Properties predicted by machine learning (not simulated directly)

When Pnma LaAsTe(100) on P4/nmm SmSF(001) is calculated with ML-r²SCAN+rVV10 with HSE06 band edges (remark: 4f levels left out), the valence band offset Ev(LaAsTe) − Ev(SmSF) is 2.4 eV.
When melt-quenched amorphous 87La₂O₃-13Lu₂O₃ (mol%) is calculated with ML-r2SCAN (remark: a learned potential made the glass), the static relative permittivity is 25.
We ran ML-r2SCAN on the (001) facet of Mn₆Al₁₂CuPd₂ intermetallic (#139) and found that its surface energy σ is 1.5 J m⁻².
We ran ML-HSE06 + spin-orbit coupling on GaAs0.875P0.125/GaAs on AlAs0.75P0.25(110) (remark: this method failed a lab check) and found that its conduction band offset Ec(GaAs) − Ec(GaAs₀.₈₇₅P₀.₁₂₅) is 0.0 eV.
We ran ML-r2SCAN on Ta₂Pd intermetallic (#140) and found that its resistivity ρ at 300 K is 45 μΩ-cm.
When melt-quenched amorphous Y₃₆Se₆₄ is calculated with ML-r²SCAN with HSE06's shift (remark: a learned potential made the glass; this method failed a lab check), the estimated optical band gap Eg from the Tauc plot is 2.5 eV.
When melt-quenched amorphous 73.5ZrO₂-24.5SiO₂-2Y₂O₃ (mol%) is calculated with ML-r2SCAN (remark: a learned potential made the glass), the static relative permittivity is 17.
We ran ML-r2SCAN on the (001) facet of Ni₃Au₂ intermetallic (#2) and found that its Ead of O using r²SCAN is 2.7 eV.
We ran ML-r²SCAN with hybrid band edges on amorphous Hf0.6Nb0.4O2.2 on AlGaAs2 (remark: a learned potential made the glass; this method failed a lab check) and found that its conduction band offset (barrier for electrons) is 0.3 eV.
We ran ML-r²SCAN with HSE06 band edges on Fe on Sm's site in SmOF (R-3m) (remark: further charges may be stable; 4f levels left out) and found that its (0/-) acceptor level above the valence band is 3.5 eV.
We ran ML-r²SCAN with HSE06 band edges on Ca on Zn's site in CaZn3(CO3)4 (R32) (remark: further charges may be stable) and found that its (+/0) donor level above the valence band is 0.9 eV.
We ran ML-HSE06 with spin-orbit coupling where it matters, over all directions on bismuth niobium oxide (BiNb₃O₉) (#115) and found that its electron effective mass is 1.0 m₀.
When a V₃Pd gate electrode on a-SiO₂ is calculated with ML-r2SCAN (remark: a learned potential made the glass; this method failed a lab check), the eWF is 4.2 eV.
We ran ML-r²SCAN with hybrid band edges on the interface between a-Ti₀.₉Ta₀.₁O₂.₀₅ and GaAs (remark: a learned potential made the glass; this method failed a lab check) and found that its conduction band offset (barrier for electrons) is 0.6 eV.
We ran ML-r²SCAN+rVV10 on cesium bismuth magnesium telluride (CsBiMgTe₃) (#63) and found that its K0 is 22 GPa.
When melt-quenched amorphous 40Ta₂O₅-34Al₂O₃-26La₂O₃ (mol%) is calculated with ML-r²SCAN with HSE06's shift (remark: a learned potential made the glass; this method failed a lab check), the estimated optical band gap Eg from the Tauc plot is 5.1 eV.
When the (112) facet of Li₄Nb₅Fe₄Co₂Si₆ (#115) is calculated with ML-RPBE, the RPBE ΔE_ads(*N) is -1.6 eV.
When a RhZr gate electrode on a-SiO₂ is calculated with ML-r2SCAN (remark: a learned potential made the glass; this method failed a lab check), the eWF is 3.7 eV.
We ran ML-r2SCAN on Cs₃V₁₃O₂₈F₁₂ (#217) and found that its static dielectric constant is 12.
We ran ML-HSE06 on the (100) facet of Dy₉SiAg₃Sn₂S₂₁ (#2) (from the bulk band edges) (remark: 4f levels left out) and found that its ionisation energy is 6.1 eV.
When melt-quenched amorphous 29Nb₂O₅-58.1SiO₂-12.9HfO₂ (mol%) is calculated with ML-r²SCAN+rVV10 (remark: a learned potential made the glass), the formation energy per atom is -3.0 eV per atom.
We ran ML-r²SCAN+rVV10 on melt-quenched amorphous 58.4Ga₂O₃-40SiO₂-1.6Nb₂O₅ (mol%) (remark: a learned potential made the glass) and found that its tensile modulus is 91 GPa.
When amorphous Si77Ba23 oxide is calculated with ML-r²SCAN with HSE06's shift (remark: a learned potential made the glass; this method failed a lab check), the estimated optical band gap Eg from the Tauc plot is 6.3 eV.
When calcium zinc oxide (Ca₂Zn₃O₅) (#65) is calculated with ML-r2SCAN, the orientation-averaged linear expansion coefficient α(300 K) is 14 10⁻⁶/K.
We ran ML-r2SCAN on a ScZn gate electrode on a-ZrO₂, with 7 O/nm² at the interface (remark: a learned potential made the glass; this method failed a lab check) and found that its eWF is 3.6 eV.
When the (101̄1) facet of CsV₂AsO₈ (#147) (from the bulk band edges) is calculated with ML-r2SCAN, the ionisation energy is 8.1 eV.
When the (010) facet of C₇H₆Cl₂OS (#19) (from the bulk band edges) is calculated with ML-HSE06, the ionisation energy is 6.3 eV.
When Y₁₂Zn₂SbTe₆AsC₂ (#10) is calculated with ML-r²SCAN+rVV10, the shear elastic modulus is 45 GPa.
When Ba₉La₃Al₃Fe₄O₂₄ (#2) is calculated with ML-r²SCAN+rVV10 (remark: without LO-TO splitting), the ω_max(Γ) is 823 cm^-1.
When yttrium hafnium nitride (YHfN₂) (#123) is calculated with ML-PBEsol, the resistivity ρ at 300 K is 12 μΩ-cm.
When Fr2CsSm3S6 (P3m1) is calculated with ML-HSE06 (remark: 4f levels left out), the estimated bandgap is 2.9 eV.
We ran ML-HSE06 on the (10-11) surface of Zn3Cd5Si2Te12 (R-3m) (from the bulk band edges) and found that its ionisation energy is 5.6 eV.